A fitted model's guesses for possibly hypothetical materials.

We ran ML-r²SCAN+rVV10 with HSE06 band edges on ZrNCl monolayer/ZrTe2 (remark: this method failed a lab check) and found that its n-SBH is 0.40 eV.
We ran ML-r²SCAN+rVV10 with HSE06 band edges on BiOCl monolayer/W(110) (remark: this method failed a lab check) and found that its n-SBH is -0.41 eV.
When MoTe2 monolayer/Nb(100) is calculated with ML-r²SCAN+rVV10 with HSE06 band edges (remark: this method failed a lab check), the n-SBH is 0.66 eV.
When InSe monolayer/Cr(110) is calculated with ML-r²SCAN+rVV10 with HSE06 band edges (remark: this method failed a lab check), the n-SBH is 0.93 eV.
We ran ML-r²SCAN+rVV10 with HSE06 band edges on monolayer GeS on AuAl2(111) (remark: this method failed a lab check) and found that its n-SBH is 0.96 eV.
When monolayer WSi2N4 on IrO2(110) is calculated with ML-r²SCAN+rVV10 with HSE06 band edges (remark: this method failed a lab check), the n-SBH is 2.16 eV.
When monolayer WSi2N4 on Zr(0001) is calculated with ML-r²SCAN+rVV10 with HSE06 band edges (remark: this method failed a lab check), the n-SBH is 0.41 eV.
When ZrNCl monolayer/Ag(100) is calculated with ML-r²SCAN+rVV10 with HSE06 band edges (remark: this method failed a lab check), the n-SBH is 0.11 eV.
When HfSe2 monolayer/Zn(0001) is calculated with ML-r²SCAN+rVV10 with HSE06 band edges (remark: this method failed a lab check), the n-SBH is 0.22 eV.
We ran ML-r²SCAN+rVV10 with HSE06 band edges on monolayer PtS2 on 1T-TaS2 (remark: this method failed a lab check) and found that its n-SBH is 0.96 eV.
We ran ML-r²SCAN+rVV10 with HSE06 band edges on monolayer antimonene on Os(10-10) (remark: this method failed a lab check) and found that its n-SBH is 1.01 eV.
We ran ML-r²SCAN+rVV10 with HSE06 band edges on monolayer ZrS3 on Cd(0001) (remark: this method failed a lab check) and found that its n-SBH is 0.03 eV.
We ran ML-r²SCAN+rVV10 with HSE06 band edges on monolayer phosphorene on Sb(01-12) (remark: this method failed a lab check) and found that its n-SBH is 0.50 eV.
When WSSe monolayer (S side down)/Cu(111) is calculated with ML-r²SCAN+rVV10 with HSE06 band edges (remark: this method failed a lab check), the n-SBH is 0.43 eV.
We ran ML-r²SCAN+rVV10 with HSE06 band edges on GeSe monolayer/Rh(111) (remark: this method failed a lab check) and found that its n-SBH is 0.79 eV.
We ran ML-r²SCAN+rVV10 with HSE06 band edges on MoS2 monolayer/PdTe2 (remark: this method failed a lab check) and found that its n-SBH is 0.65 eV.
We ran ML-r²SCAN+rVV10 with HSE06 band edges on monolayer Sb2Te3 on Y(0001) (remark: this method failed a lab check) and found that its n-SBH is -0.13 eV.
When WSSe monolayer (Se side down)/TiN(110) is calculated with ML-r²SCAN+rVV10 with HSE06 band edges (remark: this method failed a lab check), the n-SBH is 0.47 eV.
When monolayer h-BN on Sc(10-10) is calculated with ML-r²SCAN+rVV10 with HSE06 band edges (remark: this method failed a lab check), the n-SBH is 1.56 eV.
When monolayer BiOI on RuAl(110) is calculated with ML-r²SCAN+rVV10 with HSE06 band edges (remark: this method failed a lab check), the n-SBH is -0.47 eV.
When MoS2 monolayer/NiAl(110) is calculated with ML-r²SCAN+rVV10 with HSE06 band edges (remark: this method failed a lab check), the n-SBH is 0.61 eV.
When monolayer MoSe2 on Td-MoTe2 is calculated with ML-r²SCAN+rVV10 with HSE06 band edges (remark: this method failed a lab check), the n-SBH is 0.94 eV.
When ZrNCl monolayer/ZrSiSe is calculated with ML-r²SCAN+rVV10 with HSE06 band edges (remark: this method failed a lab check), the n-SBH is 0.37 eV.
We ran ML-r²SCAN+rVV10 with HSE06 band edges on SnSe2 monolayer/Hf(10-10) (remark: this method failed a lab check) and found that its n-SBH is 0.34 eV.